MnNb2C2HS [No. 164], (0001)-oriented surface by ML-DFT-r2SCAN -> work function φ 5.67 eV
AlBCa2O7Si [No. 5] by ML-DFT-r2SCAN -> static dielectric constant κ 9.9
Cs3K6Pd3Po8Rb [No. 115] by ML-HSE06 with spin-orbit coupling where it matters, averaged at 300 K, over all directions -> avg. mh* at the HSE06 level 1.06 mₑ
Cu3H2O10W2 [No. 2] by ML-r2SCAN+U -> estimated electronic band gap 2.24 eV
Rh host with Ti solute at T = 750 K by ML-DFT-r2SCAN -> ΔG_seg (bulk → GB) -0.15 eV
CrMo2O9P [No. 5] by ML-r2SCAN+U and HSE06 -> static dielectric constant κ 7.5
AuI3Rb [No. 12] by ML-r2SCAN+rVV10 -> mean κ_lat at 300 K with no phonon–isotope scattering (r2SCAN phonon BTE) 0.268 W/(m K)
AlN (10-10) deposited on Sr2TiO4 (001) by ML-r2SCAN+rVV10 (remark: this method failed a lab check) -> work of separation 1.87 J m-2